Machine-learning estimates, not calculations

MgO (Fm-3m), C migration by the interstitial mechanism, rock-salt, charge -2 by ML-predicted r2SCAN meta-GGA → migration barrier 2.09 eV
monoclinic gallium oxide, Br-for-O substitution paired with Li in an interstitial position by ML-HSE06 hybrid DFT → binding energy (positive if they attract) (between neutral defects) -0.32 eV
4H-silicon carbide (P6_3mc), Al-for-Si substitution paired with a Sn-for-C substitution by estimated HSE06 hybrid DFT → binding energy (positive if they attract) (Al_Si(0) + Sn_C(+2) → Al_Si–Sn_C(+2)) 1.4 eV
Si (silicon), substitutional As paired with vanadium in an interstitial position by ML-HSE06 hybrid DFT → binding energy (positive if they attract) (As_Si(+1) + vanadium_i(0) → As_Si–vanadium_i(+1)) 0.16 eV
diamond (carbon), C self-interstitial paired with F in an interstitial position by ML-estimated HSE06 hybrid DFT (remark: shallow levels aren't counted) → transition level above valence band (-1/-2) 5.14 eV
ZnO (zinc oxide), Sb-for-Zn substitution paired with a Sn-for-Zn substitution by estimated HSE06 hybrid DFT (remark: shallow levels aren't counted) → transition level above valence band (+5/+3) 0.84 eV
baddeleyite-type hafnium oxide, P-for-O substitution paired with an O self-interstitial by ML-estimated HSE06 hybrid DFT → binding energy (positive if they attract) (P_O(-1) + O_i(-2) → P_O–O_i(-3)) 0.08 eV
2H-molybdenum disulfide, Al-for-Mo substitution paired with a C-for-S substitution by estimated HSE06 hybrid DFT (remark: shallow levels aren't counted) → transition level below conduction band (-2/-3) 0.18 eV
zincblende SiGe (F-43m), O-for-Ge substitution paired with a missing Ge atom, ordered alloy phase by surrogate HSE06 hybrid DFT → binding energy (positive if they attract) (Fermi level at the conduction band's bottom) 1.36 eV
GaN (gallium nitride), Ca-for-Ga substitution paired with a Sc-for-Ga substitution by ML-estimated HSE06 hybrid DFT (remark: shallow levels aren't counted) → transition level above valence band (0/-1) 0.52 eV
AlN (aluminum nitride), Sn-for-Al substitution paired with O in an interstitial position by surrogate HSE06 hybrid DFT → binding energy (positive if they attract) (Fermi level at mid-gap) 0.79 eV
beta-silicon nitride, Ba-for-Si substitution paired with a Zr-for-Si substitution by estimated HSE06 hybrid DFT → binding energy (positive if they attract) (Fermi level at the valence band's top) 0.58 eV
InP (indium phosphide), H in an interstitial position paired with Na in an interstitial position by ML-predicted HSE06 hybrid DFT → binding energy (positive if they attract) (H_i(-1) + Na_i(+1) → H_i–Na_i(0)) 0.7 eV
cubic BN (boron nitride) (F-43m), Hf-for-B substitution paired with a Ti-for-B substitution by ML-estimated HSE06 hybrid DFT → binding energy (positive if they attract) (Fermi level at the conduction band's bottom) 1.35 eV
monoclinic zirconia, Ti-for-Zr substitution paired with a W-for-Zr substitution by ML-HSE06 hybrid DFT → binding energy (positive if they attract) (between neutral defects) 0.16 eV
bixbyite indium oxide, migration of the N interstitial, 3- charge state by ML-predicted HSE06 hybrid DFT → migration barrier 2.11 eV